Surrogate-model predictions for known or invented materials

ML-r2SCAN+rVV10 run on NaSnN (P63mc), (0001) surface finished: ionization potential = 2.87 eV
ML-r²SCAN run on monoclinic CaIn4GeO9 (Cm) finished: G-modulus = 49.1 GPa
ML-r2SCAN+rVV10 with HSE06 band edges run on cubic cobalt chromite (110) on cubic boron phosphide (110) finished: valence-band edge of CoCr2O4 above that of BP = -1.39 eV
ML-r²SCAN run on monoclinic yttrium tungsten carbide (Y2W2C3) (C2/m), (20-1)-oriented surface finished: E_vac − E_F = 2.60 eV
ML-r²SCAN run on rhombohedral yttrium scandium antimonide (Y5Sc3Sb8) (R-3m) finished: ΔH_f = -1.27 eV atom⁻¹
ML-r²SCAN run on beryllium telluride (110) with a silver overlayer finished: interfacial energy σ = 0.78 J/m^2
ML-PBE0 run on trigonal BaSnTeO6 (P-31c) finished: electronic part of the relative permittivity (ε_el) = 3.07
ML-r2SCAN+rVV10 run on amorphous germanium hafnium gallium oxide (Hf/(Ge+Hf+Ga) = 0.38, Ga/(Ge+Hf+Ga) = 0.19) (remark: a learned potential made the glass) finished: mass density ρ_m = 6.30 g/cm3
ML-r2SCAN on a learned potential's paths run on Pd3Si (Pm-3m), Pd migration by the vacancy mechanism, path: the easiest finished: E_mig = 0.76 eV
ML-r²SCAN run on triclinic magnesium niobium oxide (MgNbO4) (P-1) finished: electronic part of the relative permittivity (ε_el) = 3.80
ML-r2SCAN+rVV10 run on a-Si–Se–S (5 at.% Si, 56 at.% Se and 39 at.% S) (remark: a learned potential made the glass) finished: mass density ρ_m = 3.24 g/cm3
ML-HSE06 with spin–orbit coupling run on AlAs0.3125P0.6875/In0.4375Ga0.5625As0.3125P0.6875 on GaAs(001) (remark: this method failed a lab check) finished: conduction-band edge of In0.4375Ga0.5625As0.3125P0.6875 above that of AlAs0.3125P0.6875 = 0.22 eV
ML-r²SCAN run on a-SbSeS (atomic ratio Sb:Se:S = 20:40:40) (remark: a learned potential made the glass) finished: static relative permittivity = 13.4
ML-r²SCAN run on monoclinic intermetallic Lu2Mg3Co3 (P21/m) finished: ΔH_f = -0.06 eV atom⁻¹
ML-r2SCAN+rVV10 run on Fm-3m Pd(110) on Fm-3m ThO2(110) (remark: this method failed a lab check) finished: work of separation = 1.78 J/m^2
an ML model of the study of a defect (r2SCAN, against HSE06's band edges) run on cubic indium phosphide (InP) (F-43m), Si substitutional on P (SiP) (remark: further charges may be stable) finished: defect formation energy (DFE) with E_F at the center of the band gap, under defect-favoring growth conditions = 1.02 eV